Within ML-HSE06, amorphous Sb84Al16 oxynitride with 18% N (remark: a learned potential made the glass) is found to have a predicted band gap E_g including band-tail states of 2.93 eV.

Within ML-HSE06, amorphous Ge28Se60Te12 (remark: a learned potential made the glass) is found to have a predicted E_g (without band tails) of 2.09 eV.

monoclinic La1 Nb1 O6 Pt1 in No. 11 was studied in ML-r2SCAN and HSE06, where its static ε_r equals 20.8.

Within ML-r2SCAN, hexagonal Li5 N3 Ni3 in No. 189 is found to have a ΔE_f of -0.33 eV/atom.

Within ML-HSE06, NaSbBr4 in C2/c is found to have a predicted band-gap energy of 3.39 eV.

A neutral vacancy on the Cu sublattice in monoclinic Cu2 Hg1 Se1 Si1 Te3 in No. 8 (Cu-rich) was studied in ML-r2SCAN+rVV10, where its defect formation enthalpy ΔH_f equals 0.03 eV.

Within ML-r2SCAN, YVPt6 in P4/mmm is found to have a bare plasma frequency ω_pl of 3.41 eV.

Within ML-r2SCAN with HSE06 band edges, an Yb dopant on a Ca site in trigonal As2 Ca1 Zn2 in No. 164 (remark: further charges may be stable) is found to have an ε(+/0) − E_v of 0.16 eV.